Machine-learning estimates, not calculations

bixbyite Y2O3, Zn_Y substitutional defect in the first coordination shell of a single O vacancy
functional: estimated HSE06
remark: shallow levels aren't counted
-2/-3 ionization level above the VBM: 5.41 eV

SiC (P63mc), substitutional As on the Si sublattice diffusing with a Si vacancy with charge +2, 4H
functional: ML-HSE06
kinetic barrier to long-range diffusion: 6.48 eV

monoclinic HfO2 (P21/c), Hf_i defect as a nearest neighbour of Ni occupying one Hf site
functional: ML-predicted HSE06
binding energy (Fermi level at mid-gap): 3.14 eV

alpha-Ge, sodium atom at an interstitial site beside a germanium vacancy
functional: surrogate HSE06
binding energy of the complex formed via v_Ge(-3) + Na_i(+1) → v_Ge–Na_i(-2): 1.25 eV

C (Fd-3m), Ge replacing a C atom paired with a Li_i interstitial
functional: ML-estimated HSE06
binding energy at E_F = the valence band's top: 0.27 eV

bulk 2H-WS2, Cl_i in the -1 charge state
functional: ML-r2SCAN
diffusion barrier: 1.12 eV

MgO (Fm-3m), N at a site normally held by O in the first coordination shell of substitutional C on the O site
functional: estimated HSE06
binding energy in the neutral charge state: 1.82 eV

rutile SnO2 (P42/mnm), Si_Sn-Cl_i complex
functional: surrogate HSE06
binding energy with the Fermi level at the valence band's top: 0.6 eV

zinc-blende GaAs (F-43m), N occupying one As site paired with the Na interstitial at nearest-neighbour distance
functional: ML-HSE06
energy lowering upon pairing, N_As(0) + Na_i(+1) → N_As–Na_i(+1): -0.13 eV

monoclinic ZrO2, K_i defect adjacent to one In atom in place of a host Zr atom
functional: surrogate HSE06
binding energy (positive if they attract) (Fermi level at the host's own trapped hole's level): 0.07 eV

HfZrO4 (Pc), Al_Zr-Mn_i complex, an ordered alloy
functional: ML-HSE06
binding energy with pair and constituents neutral: 3.54 eV

rhombohedral yttrium oxyfluoride (R-3m), migration of the vanadium interstitial, doubly positive
functional: ML-predicted HSE
migration barrier: 2.05 eV

bixbyite In2O3, Te replacing an O atom paired with Zr replacing an In atom
functional: ML-estimated HSE06
remark: shallow levels aren't counted
energy of the +5/+3 transition above the valence band top: 0.51 eV

LiTaO3, 0 state of Co in interstitial configuration, rhombohedral
functional: ML-r2SCAN
kinetic barrier to long-range diffusion: 0.93 eV

wurtzite AlN, Sn at a site normally held by Al as a nearest neighbour of As substituting for N
functional: ML-estimated HSE06
remark: shallow levels aren't counted
ε(+2/+1) above the valence band maximum: 0.59 eV

InP (F-43m), mobile interstitial Ge [-2], zinc-blende
functional: ML-r2SCAN
migration barrier: 1.07 eV

wurtzite ZnO, Cl on O's site next to Zr on Zn's site
functional: surrogate HSE06
binding energy (positive if they attract) (Fermi level at the conduction band's bottom): -1.27 eV

zinc-blende SiGe (F-43m), W on Ge's site next to interstitial vanadium (V, which isn't a vacancy), an ordered alloy
functional: estimated DFT-HSE06
binding energy (positive if they attract) (W_Ge(0) + vanadium_i(0) → W_Ge–vanadium_i(0)): 0.91 eV

bixbyite Sc2O3, nitrogen replacing an oxygen atom paired with rhenium at a scandium site
functional: ML-estimated HSE06
remark: shallow levels aren't counted
ε(+2/+1) − E_V: 1.84 eV

rutile GeO2, In_Ge-N_i pair
functional: ML-estimated HSE06
binding energy of the complex formed via In_Ge(-1) + N_i(+2) → In_Ge–N_i(+1): 1.09 eV

α-quartz SiO2, C_Si substitution next to interstitial Fe
functional: ML-HSE06
energy released by the reaction C_Si(0) + Fe_i(0) → C_Si–Fe_i(0): 0.87 eV

β-Ga2O3, single Mo atom replacing Ga next to H at an interstitial site
functional: estimated HSE06
energy released by the reaction Mo_Ga(+1) + H_i(+1) → Mo_Ga–H_i(+2): -0.32 eV

wurtzite BeO (P63mc), Hf on Be's site next to Si on Be's site
functional: ML-estimated HSE06
remark: shallow levels aren't counted
ε(+2/0) above the valence band maximum: 6.48 eV

zinc-blende BAs, nearest-neighbour configuration of As occupying one B site and the V_As defect
functional: estimated HSE06
equilibrium binding energy at the valence band's top: 1.42 eV

wurtzite GaN, Cl on the N sublattice directly beside the F interstitial
functional: ML-HSE06
binding energy with the Fermi level at the valence band's top: -0.07 eV

Si-I, Fe_i interstitial next to an extra, interstitial Mn atom
functional: ML-estimated HSE06
remark: shallow levels aren't counted
location of ε(+2/+1) above the valence band edge: 0.34 eV

2H-MoS2 (P63/mmc), Ag on Mo's site next to Si on Mo's site
functional: estimated HSE06
remark: shallow levels aren't counted
transition level above valence band (-1/-2): 0.79 eV

ZrSiO4 (I41/amd), interstitial Sn diffusion, zircon-type, charge 0
functional: ML-predicted r2SCAN
hopping barrier for long-range diffusion: 0.38 eV

hexagonal La2O3, Al on La's site next to interstitial Be
functional: ML-HSE06
pair binding energy for a Fermi level at mid-gap: 0.79 eV

ZnTe (F-43m), interstitially diffusing Be with charge +2, zinc-blende
functional: surrogate HSE06
rate-limiting migration barrier: 0.6 eV

CuAu-type InGaAs2, substitutional Zn on the In site directly beside a single Re atom replacing Ga, an ordered alloy
functional: ML-HSE06
remark: shallow levels aren't counted
location of ε(+1/0) above the valence band edge: 0.39 eV

Al2O3 (C2/m), interstitially diffusing W in charge state +6, θ-phase
functional: ML-estimated r2SCAN
hopping barrier for long-range diffusion: 2.58 eV